| crystal | space group | system | functional | remark | result |
|---|---|---|---|---|---|
| Ni10IrPd4Pt6 | Fm-3m, cubic | (111) face | ML-RPBE | - | OH adsorption energy (RPBE) 0.16 eV |
| gallium | P6_3/mmc, hexagonal | Cu in dilute solid solution | ML-DFT (r2SCAN) | - | solution energy relative to the elemental solute 0.25 eV |
| Na4CuAgP2 | C2/m, monoclinic | (10-1) face, from the bulk band edges | ML-r²SCAN+rVV10 | - | ionisation energy 2.90 eV |
| LaScRu | P4/nmm, tetragonal | - | ML-DFT (r2SCAN) | - | average linear thermal expansion coefficient at room temperature 9.0 ×10⁻⁶ K⁻¹ |
| Ba8Ac3Sc3Bi2O21 | Cmc21 | - | ML-DFT (r2SCAN) | - | predicted Eg 0.66 eV |
| MnGe53 | F-43m, cubic | - | ML-DFT (r2SCAN) | - | G 48.8 GPa |
| Y2ScNi2 | R-3, rhombohedral | - | ML-DFT (r2SCAN) | - | G 15.2 GPa |
| AlIn2Si2SnAu2 | R3m, rhombohedral | - | ML-r²SCAN+rVV10 | - | plasma frequency ωp 5.36 eV |
| Nb3Pb on amorphous ZrO2 | - | - | ML-DFT (r2SCAN) | a learned potential made the glass | unrelaxed work of adhesion 1.16 J/m2 |
| amorphous Hf85Zr12Al3 oxide | - | - | ML-r²SCAN+rVV10 | a learned potential made the glass | E 151 GPa |
| MnFeCu2NiPd5 | C222 | - | ML-DFT (r2SCAN) | - | bulk modulus B0 173 GPa |
| Er2W2O7 | I41/a | - | ML-r²SCAN+U and HSE06 | - | ε(0) 24.9 |
| La2MgAl | P4/mmm, tetragonal | - | ML-DFT (r2SCAN) | - | G 24.8 GPa |
| CsRbCaNb2HgS8 | P-1 | - | ML-DFT (r2SCAN) | - | G 7.0 GPa |
| CaMg7Sn4Ge4N16 | P-1, triclinic | - | ML-r²SCAN+rVV10 | - | formation energy -0.58 eV/atom |
| Zn17Cd2Co3Te22 | Cmc2_1, orthorhombic | (100) face | ML-DFT (r2SCAN) | - | ionisation energy 5.24 eV |